Calculated results with some random noise added

Q: What does approximate r2SCAN meta-GGA give for Mn migration by the interstitial mechanism in ZrSiO4 (I41/amd) (zircon-type, charge 0, unpaired electrons: 3)?
A: The ΔEm ([0 0 1] direction) is 0 eV.

Q: What does approximate r2SCAN meta-GGA give for Li hopping between interstitial positions in bulk 2H-WSe2 (P6_3/mmc, #194) (+1 charge state)?
A: The migration barrier within the (0 0 1) plane is 0.57 eV.